ML-r²SCAN gives a single Si ↔ Hf site swap in HfSi (space group Pnma) (charge: 0) an energy to exchange two nearby atoms of 6.1 eV.

ML-r²SCAN gives a single Cu ↔ Zn site swap in Sn<sub>2</sub>Cu<sub>2</sub>ZnO<sub>2</sub>Ta<sub>2</sub> (space group I4/mmm) (charge: 0) an energy to exchange two nearby atoms of 0.2 eV.

ML-r²SCAN gives Ge and Zn on each other's sites in Zn2GeO4 (space group P21/c) (charge: 0) an energy to exchange two nearby atoms of 2.1 eV.

ML-r²SCAN predicts that a single Ga ↔ S site swap in Ga<sub>3</sub>Cr<sub>9</sub>Sc<sub>6</sub>S<sub>22</sub> (space group P3m1) (charge: 0) has an energy to exchange two nearby atoms of 3.1 eV.

ML-r²SCAN predicts that a single S ↔ C site swap in C<sub>14</sub>H<sub>15</sub>N<sub>3</sub>OS<sub>2</sub> (space group P-1) (charge: 0) has an energy to exchange two nearby atoms of 1.0 eV.

ML-r2SCAN+rVV10 gives a single Zn ↔ Cd site swap in Zn<sub>4</sub>CdS<sub>5</sub> (space group I-4m2) (charge: 0) an energy to exchange two nearby atoms of -0.1 eV.

ML-r²SCAN gives a single Zn ↔ Sb site swap in InZnSbSe (space group R3m) (charge: 0) an energy to exchange two nearby atoms of 1.8 eV.

ML-r²SCAN gives a single C ↔ Ag site swap in AgCN<sub>4</sub>H<sub>4</sub> (space group P-1) (charge: 0) an energy to exchange two nearby atoms of 3.1 eV.

ML-r²SCAN predicts that a single S ↔ Zr site swap in Zr<sub>3</sub>S<sub>3</sub>N (space group Fd-3m) (charge: 0) has an energy to exchange two nearby atoms of 6.5 eV.

ML-r²SCAN gives Ca and Mg on each other's sites in MgCaSn2O6 (space group Pmn21) (charge: 0) an energy to exchange two nearby atoms of 0.9 eV.

ML-r²SCAN predicts that a single Ti ↔ Si site swap in TiSi (space group Pnma) (charge: 0) has an energy to exchange two nearby atoms of 4.6 eV.

ML-r²SCAN gives a single Zn ↔ Sr site swap in Zn<sub>2</sub>Sr (space group P6<sub>3</sub>/mmc) (charge: 0) an energy to exchange two nearby atoms of 2.0 eV.

ML-r²SCAN gives a single Ag ↔ Sn site swap in Sn<sub>5</sub>Ag<sub>6</sub> (space group C2/c) (charge: 0) an energy to exchange two nearby atoms of 0.3 eV.

ML-r²SCAN gives a single Sb ↔ Fr site swap in AlFr<sub>6</sub>Sb<sub>3</sub> (space group P2<sub>1</sub>/m) (charge: 0) an energy to exchange two nearby atoms of 2.2 eV.

ML-r2SCAN+U predicts that Ba and Fe on each other's sites in BaFeO3 (space group Pnma) (charge: 0) has an energy to exchange two nearby atoms of 5.3 eV.

ML-r²SCAN predicts that a single Pt ↔ Co site swap in Pt<sub>5</sub>CoBa<sub>8</sub> (space group I-4) (charge: 0) has an energy to exchange two nearby atoms of 0.1 eV.

ML-r²SCAN gives a single Ti ↔ Mn site swap in Mn<sub>2</sub>Ti<sub>4</sub>Si<sub>5</sub> (space group Ibam) (charge: 0) an energy to exchange two nearby atoms of 0.6 eV.

ML-r²SCAN predicts that a single Mg ↔ Ti site swap in TiMgN<sub>2</sub> (space group I4<sub>1</sub>/amd) (charge: 0) has an energy to exchange two nearby atoms of 0.2 eV.

ML-r2SCAN+rVV10 gives a single Hg ↔ Zn site swap in ZnHg<sub>3</sub>Se<sub>4</sub> (space group P-43m) (charge: 0) an energy to exchange two nearby atoms of 0.0 eV.

ML-r²SCAN gives a single Mg ↔ Fe site swap in Pd<sub>2</sub>FeSc<sub>12</sub>Mg<sub>9</sub> (space group P3) (charge: 0) an energy to exchange two nearby atoms of 0.1 eV.

ML-r²SCAN predicts that Mn and Cu on each other's sites in Mn3CuS (space group P-421m) (charge: 0) has an energy to exchange two nearby atoms of 0.7 eV.

ML-r²SCAN predicts that a single Au ↔ V site swap in VAuO<sub>4</sub> (space group Cmcm) (charge: 0) has an energy to exchange two nearby atoms of 3.2 eV.

ML-r²SCAN gives a single Ca ↔ La site swap in MgLa<sub>2</sub>CaO (space group P4/mmm) (charge: 0) an energy to exchange two nearby atoms of 0.2 eV.

ML-r2SCAN+rVV10 predicts that a single Se ↔ Hf site swap in Hf<sub>2</sub>MnCaSe<sub>6</sub> (space group Cmc2<sub>1</sub>) (charge: 0) has an energy to exchange two nearby atoms of 4.9 eV.